At the ML-hybrid DFT (HSE06) level, a (20$\bar{1}$) slab of DyBO$_3$ [C2/c, No. 15] (from the bulk band edges) (remark: 4f levels left out) shows an E$_{vac}$ − E$_{VBM}$ of 7.95 eV.

According to ML-r²SCAN+rVV10, amorphous Ni75Bi25 oxide (remark: a learned potential made the glass) has a ΔE$_f$ of -1.34 eV/atom.

At the ML-r²SCAN+rVV10 level, Sc$_4$Ir$_2$Se [R$\bar{3}$m, No. 166] shows a G-modulus of 39.1 GPa.

According to ML-DFT (r2SCAN), a dilute Ga solute in Nb [Im-3m] has a solution energy referenced to the solute's elemental chemical potential of -0.79 eV.